A fitted model's guesses for real and hypothetical materials (not simulated directly)

Within ML-r²SCAN+rVV10 with HSE06 band edges, substitutional Li on the Ba site in ordered BaTe0.5Se0.5 [P-4m2] (remark: further charges may be stable) is found to have a (0/-) charge transition level above the VBM of 0.49 eV. Within ML-r²SCAN+rVV10, Tl (10-10)/1L-MoSSe (S side down) is found to have a work of adhesion W_adh for rigid separation of 0.47 J/m2. Within ML-HSE06, Te on the Mg site in ordered Mg0.75Zn0.25Te [I-42m] (remark: further charges may be stable) is found to have a (+/0) charge transition level above the VBM of 0.76 eV. Within ML-r²SCAN+rVV10 with HSE06 band edges, substitutional Tl on the Ge site in CdCu2GeTe4 [I-42m] (in the growth that favours it most) (remark: further charges may be stable) is found to have a formation energy for E_F in the middle of the band gap of 0.89 eV. Within ML-HSE06+SOC, the In0.25Ga0.75As0.1875Sb0.8125/In0.625Al0.375As0.8125P0.1875 heterojunction grown on GaP(110) (remark: this method failed a lab check) is found to have a ΔE_v (In0.25Ga0.75As0.1875Sb0.8125 relative to In0.625Al0.375As0.8125P0.1875) of 1.15 eV. Mg2SnSiAs4 [I-4] was studied in ML-r²SCAN+rVV10 (remark: without LO-TO splitting), where its highest Γ-point phonon frequency equals 377 cm^-1. Within ML-r²SCAN, the (001) surface of ScZrI [I4/mmm] is found to have a specific surface energy of 0.09 J/m2. AlB4Co5 [Pmmm] was studied in ML-r²SCAN, where its modulus of rigidity (G) equals 134 GPa.